Surrogate-model predictions

We ran ML-predicted HSE06 on the W-Li pair (W_Hf–Li_i) in monoclinic HfO2 (space group P21/c) and found that its binding energy (positive if they attract) (W_Hf(0) + Li_i(+1) → W_Hf–Li_i(+1)) is 0.15 eV. When the Ag-Al pair (Ag_Si–Al_Si) in beta-SiC is calculated with ML-predicted HSE06, the binding energy (positive if they attract) (between neutral defects) is 0.47 eV.